- TlCd(ClO2)3 in No. 146, vacancy on the oxygen sublattice (VO): ML-HSE06 (remark: further charges may be stable) (0/1−) thermodynamic transition level above the valence band edge 3.52 eV
- CdS in No. 186, substitutional lithium impurity at the cadmium site (LiCd): ML-r2SCAN+rVV10 with HSE06 band edges (remark: further charges may be stable) (0/1−) thermodynamic transition level above the valence band edge 0.27 eV
- Tb2O2Se in P-3m1, N on O's site: ML-HSE06 (remark: further charges may be stable; 4f levels left out) (0/1−) thermodynamic transition level above the valence band edge 0.38 eV
- Ni3TeS6 in R-3, F on S's site: ML-r2SCAN with HSE06 band edges (remark: further charges may be stable) (0/1−) thermodynamic transition level above the valence band edge 0.79 eV
- MgScGaCu2Te5 in P21, Mg on Ga's site: ML-HSE06 (remark: further charges may be stable) (0/1−) thermodynamic transition level above the valence band edge 0.05 eV
- MgSiN2 in No. 33, substitutional lithium impurity at the magnesium site (LiMg): ML-r2SCAN with HSE06 band edges (remark: further charges may be stable) (0/1−) thermodynamic transition level above the valence band edge 1.06 eV
- CuMg2InS4 in I-42m, Li on Mg's site: ML-HSE06 (remark: further charges may be stable) (0/1−) thermodynamic transition level above the valence band edge 0.46 eV
- Zn2SSe in No. 160, sulfur-on-zinc antisite defect (SZn): ML-DD-RSH-CAM (remark: further charges may be stable) (0/1−) thermodynamic transition level above the valence band edge 2.02 eV
- NaTaS3 in No. 63, sodium-on-tantalum antisite defect (NaTa): ML-HSE06 (remark: further charges may be stable) (0/1−) thermodynamic transition level above the valence band edge 0.25 eV
- TmPtSb in F-43m, Sn on Sb's site: ML-r2SCAN with HSE06 band edges (remark: further charges may be stable; 4f levels left out) (0/1−) thermodynamic transition level above the valence band edge 0.01 eV
- ScIn4N5 in No. 26, scandium-on-nitrogen antisite defect (ScN): ML-DD-RSH-CAM (remark: further charges may be stable) (0/1−) thermodynamic transition level above the valence band edge 1.80 eV
- Hg2HfO4 in No. 70, vacancy on the hafnium sublattice (VHf): ML-r2SCAN+rVV10 with HSE06 band edges (remark: further charges may be stable) (0/1−) thermodynamic transition level above the valence band edge 1.38 eV
- MgCdSi2P4 in I-4, Al on Si's site: ML-r2SCAN with HSE06 band edges (remark: further charges may be stable) (0/1−) thermodynamic transition level above the valence band edge 0.16 eV
- YGa3O6 in Pna21, Y vacancy: ML-r2SCAN with HSE06 band edges (remark: further charges may be stable) (0/1−) thermodynamic transition level above the valence band edge 1.63 eV
- LaVO4 in No. 14, substitutional silicon impurity at the vanadium site (Si_V): ML-r2SCAN with HSE06 band edges (remark: further charges may be stable) (0/1−) thermodynamic transition level above the valence band edge 1.33 eV
- Bi2P3N7 in No. 113, vacancy on the nitrogen sublattice (VN): ML-r2SCAN with HSE06 band edges (remark: further charges may be stable) (0/1−) thermodynamic transition level above the valence band edge 2.27 eV
- Ag3VS4 in No. 31, vacancy on the sulfur sublattice (v_S): ML-r2SCAN+rVV10 with HSE06 band edges (remark: further charges may be stable) (0/1−) thermodynamic transition level above the valence band edge 1.09 eV
- C4H11N2O6P in P21, N vacancy: ML-DD-RSH-CAM (remark: further charges may be stable) (0/1−) thermodynamic transition level above the valence band edge 5.78 eV
- Ag2PSe3 in P212121, I on Se's site: ML-r2SCAN with HSE06 band edges (remark: further charges may be stable) (0/1−) thermodynamic transition level above the valence band edge 0.97 eV
- RuSi4P4 in No. 1, substitutional carbon impurity at the phosphorus site (CP): ML-r2SCAN with HSE06 band edges (remark: further charges may be stable) (0/1−) thermodynamic transition level above the valence band edge 0.23 eV
- Be2Ge2AsP3 in No. 5, substitutional silicon impurity at the phosphorus site (SiP): ML-HSE06 (remark: further charges may be stable) (0/1−) thermodynamic transition level above the valence band edge 0.21 eV
- ZnS in F-43m, Zn on S's site: ML-HSE06 (remark: further charges may be stable) (0/1−) thermodynamic transition level above the valence band edge 2.91 eV
- AgGeP in No. 5, vacancy on the germanium sublattice (VGe): ML-r2SCAN with HSE06 band edges (remark: further charges may be stable) (0/1−) thermodynamic transition level above the valence band edge 0.31 eV
- Sr2Zr3O8 in No. 12, substitutional terbium impurity at the zirconium site (TbZr): ML-HSE06 (remark: further charges may be stable; 4f levels left out) (0/1−) thermodynamic transition level above the valence band edge 0.82 eV
- Mg8Te7Se in R3m, N on Te's site: ML-r2SCAN+rVV10 with HSE06 band edges (remark: further charges may be stable) (0/1−) thermodynamic transition level above the valence band edge 0.41 eV
- Cu2HfTe2Se in No. 12, substitutional nitrogen impurity at the tellurium site (NTe): ML-DD-RSH-CAM (remark: further charges may be stable) (0/1−) thermodynamic transition level above the valence band edge 0.01 eV
- MoO2Cl2 in Pmc21, interstitial Cl: ML-HSE06 (remark: further charges may be stable) (0/1−) thermodynamic transition level above the valence band edge 2.67 eV
- WBS4 in P21, B vacancy: ML-DD-RSH-CAM (remark: further charges may be stable) (0/1−) thermodynamic transition level above the valence band edge 0.89 eV
- CaGeO3 in No. 2, substitutional silicon impurity at the oxygen site (SiO): ML-HSE06 (remark: further charges may be stable) (0/1−) thermodynamic transition level above the valence band edge 3.91 eV
- Sb2Se3 in No. 12, substitutional nitrogen impurity at the selenium site (NSe): ML-r2SCAN+rVV10 with HSE06 band edges (remark: further charges may be stable) (0/1−) thermodynamic transition level above the valence band edge 0.00 eV
- ErMoS4Cl in No. 12, sulfur-on-chlorine antisite defect (SCl): ML-r2SCAN with HSE06 band edges (remark: further charges may be stable; 4f levels left out) (0/1−) thermodynamic transition level above the valence band edge 1.23 eV
- SrCdSi2P4 in No. 82, vacancy on the cadmium sublattice (VCd): ML-r2SCAN with HSE06 band edges (remark: further charges may be stable) (0/1−) thermodynamic transition level above the valence band edge 0.21 eV